Machine-learning estimates, not calculations

Compound	Space group	Case	Theory	Result
monoclinic HfO2	P21/c	interstitial Cu next to interstitial Cu	ML-predicted HSE06 hybrid DFT	binding energy (positive if they attract) (Cu_i(-1) + Cu_i(+1) → Cu_i–Cu_i(0)) 1.02 eV
GaN (gallium nitride)	-	(P$_\text{Ga}$–Li$_\text{Ga}$) defect complex	surrogate HSE06 hybrid DFT	binding energy (positive if they attract) (Li_Ga(-1) + P_Ga(+2) → Li_Ga–P_Ga(+1)) 1.47 eV
4H-silicon carbide	-	(O$_\text{i}$–N$_\text{Si}$) defect complex	surrogate HSE06 hybrid DFT	binding energy (positive if they attract) (Fermi level at the valence band's top) 1.03 eV
Si (silicon)	-	(O$_\text{i}$–Co$_\text{i}$) defect complex	ML-predicted HSE06 hybrid DFT	binding energy (positive if they attract) (between neutral defects) 0.39 eV
alpha-quartz silica	-	(O$_\text{i}$–C$_\text{O}$) defect complex	ML-predicted HSE06 hybrid DFT	binding energy (positive if they attract) (between neutral defects) 4.55 eV
tetragonal SrTiO3	I4/mcm	In on Sr's site next to Nb on Sr's site	estimated HSE06 hybrid DFT	binding energy (positive if they attract) (In_Sr(0) + Nb_Sr(+1) → In_Sr–Nb_Sr(+1)) 0.02 eV
beta-silicon nitride	P6$_{3}$/m	(V$_\text{Si}$–Se$_\text{N}$) defect complex	ML-predicted HSE06 hybrid DFT	binding energy (positive if they attract) (between neutral defects) 7.74 eV
InGaZnO$_{4}$ (IGZO)	P2/m	(Hf$_\text{In}$–Cd$_\text{Ga}$) defect complex, alloy in an ordered configuration	estimated HSE06 hybrid DFT	binding energy (positive if they attract) (Fermi level at mid-gap) 0.44 eV
2H-tungsten diselenide	-	(V$_\text{W}$–Zr$_\text{W}$) defect complex	ML-estimated HSE06 hybrid DFT	binding energy (positive if they attract) (Zr_W(0) + v_W(0) → Zr_W–v_W(0)) 1.15 eV
diamond (carbon)	-	(In$_\text{C}$–Be$_\text{C}$) defect complex	estimated HSE06 hybrid DFT	binding energy (positive if they attract) (Be_C(0) + In_C(0) → Be_C–In_C(0)) 6.07 eV
bixbyite indium oxide	-	(Lu$_\text{In}$–K$_\text{In}$) defect complex	estimated HSE06 hybrid DFT	binding energy (positive if they attract) (between neutral defects) 0.19 eV
cubic boron arsenide	F$\bar{4}$3m	(La$_\text{B}$–C$_\text{As}$) defect complex	estimated HSE06 hybrid DFT	binding energy (positive if they attract) (C_As(-1) + La_B(0) + h⁺ → C_As–La_B(0)) 1.19 eV
Ge (germanium)	-	(Ni$_\text{i}$–Cu$_\text{i}$) defect complex	ML-predicted HSE06 hybrid DFT	binding energy (positive if they attract) (between neutral defects) 0.11 eV
CuAu-type GaInAs$_{2}$	-	(C$_\text{i}$–Cu$_\text{Ga}$) defect complex, alloy in an ordered configuration	ML-predicted HSE06 hybrid DFT	binding energy (positive if they attract) (between neutral defects) 1.86 eV
cubic yttrium oxide	-	(P$_\text{Y}$–C$_\text{Y}$) defect complex	ML-predicted HSE06 hybrid DFT	binding energy (positive if they attract) (C_Y(-1) + P_Y(0) → C_Y–P_Y(-1)) 2.48 eV
rhombohedral perovskite lanthanum aluminate	-	(N$_\text{i}$–Si$_\text{Al}$) defect complex	surrogate HSE06 hybrid DFT	binding energy (positive if they attract) (Si_Al(+1) + N_i(+2) → Si_Al–N_i(+3)) -0.08 eV
HfSiO$_{4}$ (hafnium silicate)	I4$_{1}$/amd	(Na$_\text{i}$–Al$_\text{Si}$) defect complex	ML-predicted HSE06 hybrid DFT	binding energy (positive if they attract) (Al_Si(-1) + Na_i(+1) → Al_Si–Na_i(0)) 0.6 eV
romarchite (tin monoxide)	-	(Fe$_\text{i}$–C$_\text{i}$) defect complex	ML-HSE06 hybrid DFT	binding energy (positive if they attract) (C_i(0) + Fe_i(+1) → C_i–Fe_i(+1)) 0.88 eV
sapphire (alumina)	-	(Ni$_\text{i}$–P$_\text{Al}$) defect complex	ML-HSE06 hybrid DFT	binding energy (positive if they attract) (P_Al(+2) + Ni_i(0) → P_Al–Ni_i(+2)) 0.97 eV
HfZrO$_{4}$ (HZO)	Pc	(Y$_\text{Zr}$–Sc$_\text{Hf}$) defect complex, alloy in an ordered configuration	ML-HSE06 hybrid DFT	binding energy (positive if they attract) (Sc_Hf(+1) + Y_Zr(+1) → Sc_Hf–Y_Zr(+2)) 0.9 eV
GaAs (gallium arsenide)	-	(Ti$_\text{Ga}$–Mg$_\text{Ga}$) defect complex	ML-predicted HSE06 hybrid DFT	binding energy (positive if they attract) (Fermi level at the conduction band's bottom) 0.04 eV
InP (indium phosphide)	-	(Y$_\text{In}$–O$_\text{P}$) defect complex	ML-HSE06 hybrid DFT	binding energy (positive if they attract) (Fermi level at the valence band's top) 0.6 eV
rutile TiO2	P42/mnm	Ga on Ti's site next to In on Ti's site	estimated HSE06 hybrid DFT	binding energy (positive if they attract) (Ga_Ti(0) + In_Ti(0) → Ga_Ti–In_Ti(0)) 0.51 eV
zinc-blende SiGe	-	(O$_\text{Si}$–Ga$_\text{Si}$) defect complex, alloy in an ordered configuration	ML-estimated HSE06 hybrid DFT	binding energy (positive if they attract) (Fermi level at the valence band's top) 0.72 eV
monoclinic zirconia	-	(Ti$_\text{Zr}$–Se$_\text{O}$) defect complex	estimated HSE06 hybrid DFT	binding energy (positive if they attract) (Se_O(0) + Ti_Zr(0) → Se_O–Ti_Zr(0)) 0.63 eV
GaP (gallium phosphide)	-	(Ni$_\text{i}$–Fe$_\text{Ga}$) defect complex	ML-predicted HSE06 hybrid DFT	binding energy (positive if they attract) (Fe_Ga(0) + Ni_i(0) → Fe_Ga–Ni_i(0)) 0.49 eV
molybdenite (molybdenum disulfide)	P6$_{3}$/mmc	(C$_\text{i}$–Re$_\text{Mo}$) defect complex	ML-predicted HSE06 hybrid DFT	binding energy (positive if they attract) (Re_Mo(0) + C_i(0) → Re_Mo–C_i(0)) 0.77 eV
beta-gallium oxide	-	(H$_\text{i}$–Nb$_\text{Ga}$) defect complex	ML-predicted HSE06 hybrid DFT	binding energy (positive if they attract) (Nb_Ga(+2) + H_i(+1) → Nb_Ga–H_i(+3)) -0.64 eV
CdTe (cadmium telluride)	-	(F$_\text{i}$–V$_\text{Cd}$) defect complex	ML-HSE06 hybrid DFT	binding energy (positive if they attract) (v_Cd(-2) + F_i(-1) → v_Cd–F_i(-3)) -0.7 eV
tungstenite (tungsten disulfide)	P6$_{3}$/mmc	(Zr$_\text{W}$–Cl$_\text{S}$) defect complex	surrogate HSE06 hybrid DFT	binding energy (positive if they attract) (between neutral defects) 2.04 eV
rutile tin dioxide	P4$_{2}$/mnm	(Zr$_\text{Sn}$–C$_\text{O}$) defect complex	ML-estimated HSE06 hybrid DFT	binding energy (positive if they attract) (between neutral defects) 0.04 eV
zinc-blende boron nitride	-	(S$_\text{N}$–Ag$_\text{B}$) defect complex	surrogate HSE06 hybrid DFT	binding energy (positive if they attract) (Ag_B(0) + S_N(+1) → Ag_B–S_N(+1)) 1.01 eV